Approximate values from a learned model for possibly hypothetical materials.

ML-r2SCAN+rVV10 run on cubic MgS(100) with a hexagonal WN(10-10) overlayer (remark: this method failed a lab check) finished: work of separation = 0.51 J/m²
ML-r²SCAN run on K3CrO(SnO3)(O2)2 (Cm), at 300 K finished: isotopically pure lattice thermal conductivity = 0.84 W/(m K)
ML-r²SCAN run on amorphous niobium strontium oxide (Nb0.58Sr0.42O1.87) (remark: a learned potential made the glass) finished: static dielectric constant = 16.3
ML-r2SCAN with HSE06 band edges run on GdScO2F2 (R-3), interstitial Gd (remark: further charges may be stable) finished: transition level above valence band (0/-1) = 5.74 eV
ML-HSE run on HgAl2Se4 (Cccm) finished: electronic permittivity = 6.18
ML-r²SCAN run on Na2BaP4O12 (I-4), at 300 K finished: isotopically pure lattice thermal conductivity = 1.09 W/(m K)
ML-HSE06 + SOC run on Hg0.5Zn0.5Te/Cd0.125Mg0.875Te on CdTe(001) (remark: this method failed a lab check) finished: electron barrier from the first layer into the second = 1.26 eV
ML-r²SCAN run on ordered RbGa0.5Al0.5O2 (I-42m), (100)-oriented surface finished: surface energy = 0.89 J/m2
an ML model of a learned potential run on a-Se-As-Si (23 at.% As and 12 at.% Si, balance Se) finished: density = 3.77 g/cm³
ML-r2SCAN+rVV10 with HSE06 band edges run on Cc Cu2GeSe3(010) on Pbcn BiVO4(010) finished: valence offset (film less substrate) = 2.76 eV
ML-r2SCAN+rVV10 run on VNi2Se3 bilayer (remark: this method failed a lab check) finished: work of separation = 0.355 J/m²
ML-HSE run on double perovskite Sr2YSbO6, (010)-oriented surface, from the bulk band edges finished: ionization energy = 7.34 eV